- Zn3WN4 [No. 31], O substituting for N: ML-HSE06 (remark: further charges may be stable) E(0/1+) - E_VBM 3.2 eV
- SbVO5 [No. 85]: ML-r2SCAN (remark: without LO-TO splitting) ω_max(Γ) 969 1/cm